Machine-learning estimates for materials that may not exist (not calculations).

ML-r2SCAN+rVV10 run on NaTi2I6 (C2), (101) surface plane finished: ionization potential = 5.15 eV
ML-r²SCAN run on LaYO3 (R-3c), V_Y^{×} defect, Y-rich chemical potentials finished: E_form = 13.21 eV
ML-r²SCAN run on Mn5Sn12 (Amm2), (101) surface plane finished: E_surf = 0.61 J/m²
ML-HSE run on LiCuCO3 (P21/c), Mg_Cu defect (remark: further charges may be stable) finished: (0/-) CTL above the VBM = 2.49 eV
ML-r2SCAN+D3 run on a-As71Te26Se3 (remark: a learned potential made the glass) finished: form. energy = 0.12 eV atom⁻¹
ML-r2SCAN+rVV10 with HSE06 band edges run on PtAs2 (100)/InGaP2 (100) [zincblende (110)] heterointerface finished: band offset VBM(PtAs2) − VBM(InGaP2) = 0.29 eV
ML-r2SCAN+rVV10 with HSE06 band edges run on LuRh2 (110)/MgI2 (01-11), lattice match 4 (remark: this method failed a lab check) finished: n-type SBH = 1.61 eV
ML-r²SCAN run on SrGa2SiSb4 (I-42m) finished: electronic contribution to the dielectric constant from r2SCAN = 15.9
ML-r²SCAN run on GdB6/BP (001) contact finished: interface energy E_int = 1.49 J/m²
ML-r2SCAN+U run on MnIn(PO4)2 (P-1) finished: electron effective mass = 8.9 m_0
ML-r²SCAN run on CeSb6O12 (P1), temperature: 300 finished: isotope-pure κ_ph at T = 300 K, averaged over directions (BTE, r2SCAN) = 1.47 W/m-K
ML-r²SCAN run on largely disordered Al3Ca/a-ZrO2 interface, with 4.5 O/nm² at the interface (remark: a learned potential made the glass; this method failed a lab check) finished: effective metal work function = 3.49 eV
ML-r²SCAN run on bcc Mo, dilute solid solution of gallium finished: solution energy referenced to the solute's elemental chemical potential = -0.22 eV
ML-r2SCAN+rVV10 with HSE06 band edges run on Zn2V2O7 (111)/MgF2 (100) heterointerface finished: band offset VBM(Zn2V2O7) − VBM(MgF2) = 2.86 eV
ML-r²SCAN run on a-W63N37 (remark: a learned potential made the glass) finished: energy of formation from the elements = 0.04 eV atom⁻¹
ML-r2SCAN+rVV10 with HSE06 band edges run on Cmcm TiSi2(001) on Pmc21 InGaN2(110) [wurtzite (10-10)] (remark: this method failed a lab check) finished: n-type SBH = -0.37 eV
ML-r2SCAN+rVV10 run on CuZn (110)–V2O5 (001) (shcherbinaite type) interface (remark: this method failed a lab check) finished: interface separation energy = 0.98 J/m²
ML-r2SCAN+rVV10 with HSE06 band edges run on Cu3Au (111)–TiO2-terminated SrTiO3 (001) (cubic perovskite type) interface finished: n-type SBH = 0.32 eV
ML-r2SCAN+rVV10 run on Ag2ZnI4 (Fd-3m) finished: electron effective mass = 0.228 m_0
ML-r²SCAN run on Mn4ZnTeN2 (R-3m), (01-12) surface plane finished: E_surf = 0.69 J/m²
ML-r2SCAN with HSE06 band edges run on Ba3Fe(CO)3 (P63/m), O vacancy, in the growth that favours it most (remark: further charges may be stable) finished: defect formation energy E^f for a mid-gap Fermi level = 1.13 eV
ML-r²SCAN run on CaTa2B4Bi2 (Im-3m) finished: formation enthalpy = -0.37 eV atom⁻¹
ML-r2SCAN+rVV10 run on P63/m Nb3Se4(10-10) on Immm Ti3B4(001) (remark: this method failed a lab check) finished: work of separation per unit area = 2.02 J/m²
ML-r2SCAN with HSE06 band edges run on CdGaON (Pmn21), O_i defect, at the defect's most favorable μ limit (remark: further charges may be stable) finished: defect formation energy E^f for a mid-gap Fermi level = 3.32 eV
ML-r2SCAN with HSE06 band edges run on MgSiO3 (R-3), Mg_Si defect, at the defect's most favorable μ limit (remark: further charges may be stable) finished: defect formation energy E^f for a mid-gap Fermi level = 0.00 eV
ML-r2SCAN+rVV10 run on film of NdMg2 (100) on K2PtCl4 (201), lattice match 2 (remark: this method failed a lab check) finished: work of separation per unit area = 1.71 J/m²
ML-r2SCAN with HSE06 band edges run on NaLa5Se8 (I-4), V_Se defect, at the defect's most favorable μ limit (remark: further charges may be stable) finished: defect formation energy E^f for a mid-gap Fermi level = -0.40 eV
ML-r2SCAN+rVV10 with HSE06 band edges run on BaCu2S2 (001)/CdO (100) heterointerface finished: band offset VBM(BaCu2S2) − VBM(CdO) = 1.35 eV
ML-r²SCAN run on ZnGa3Al12 (P4/mmm) finished: formation enthalpy = 0.06 eV atom⁻¹
ML-r2SCAN+rVV10 with HSE06 band edges run on Fm-3m RbBr(100) on R-3m Ca3V2O8(01-12) finished: band offset VBM(RbBr) − VBM(Ca3V2O8) = 0.50 eV
ML-r2SCAN with HSE06 band edges run on MgBeSe2 (I-42d), Mg_Be defect, at the defect's most favorable μ limit (remark: further charges may be stable) finished: defect formation energy E^f for a mid-gap Fermi level = 0.16 eV
ML-r2SCAN+rVV10 run on film of PdSi (111) on Ag (111) (remark: this method failed a lab check) finished: work of separation per unit area = 2.24 J/m²